ML estimates for real and hypothetical materials (not simulated directly):

Calculations on CsPaAs2 (space group R-3m) with ML-r2SCAN yield a r2SCAN electronic dielectric constant of 9.6. With ML-r2SCAN, we obtain for La7Fe2Ag2 (space group No. 44) an estimated bandgap of 0.00 eV. Calculations on Sc3CoRuGa4 (space group No. 174) with ML-r2SCAN yield an estimated bandgap of 0.00 eV. With ML-r2SCAN+U, we obtain for LuBiCoO4 (space group No. 107) an electron band mass of 0.45 m₀. Calculations on a-Si₀.₆₁Ca₀.₂₆Ta₀.₁₃O₀.₈₂₉N₀.₆₅₁ with ML-r2SCAN+rVV10 (remark: a learned potential made the glass) yield a formation energy of -2.25 eV atom⁻¹. With an ML model of a dielectric-dependent hybrid+SOC, we obtain for Sr0.5Pb0.5SnO3/PbTi0.25Ge0.75O3 on CaTiO3(001) (remark: this method failed a lab check) a valence band offset ΔEv (positive if lower in PbTi0.25Ge0.75O3) of -0.23 eV. Calculations on P63/mmc GaS(0001) on P42/mbc PdSe(001) with ML-r2SCAN+rVV10 with HSE06 band edges yield a valence band offset ΔEv (positive if lower in PdSe) of -0.91 eV. Calculations on crystalline NbAlC2 on amorphous HfSiO4 with 7 O/nm² between them with ML-r2SCAN (remark: a learned potential made the glass) yield a rigid work of separation of 1.79 J/m^2.